Surrogate-model predictions

{"formula": "monoclinic hafnium oxide", "sg": "P2₁/c, #14", "case": "Fe-for-Hf substitution next to a vanadium interstitial defect", "xc": "ML-HSE", "remark": "shallow levels aren't counted", "trap level Et − Ev (3+/2+) [eV]": 0.3}
{"formula": "monoclinic ZrO2", "sg": "P21/c", "case": "one Si atom in place of a host Zr atom as a nearest neighbour of Ge occupying one Zr site", "xc": "ML-predicted HSE06", "remark": "shallow levels aren't counted", "+1/0 level relative to the VBM [eV]": 0.81}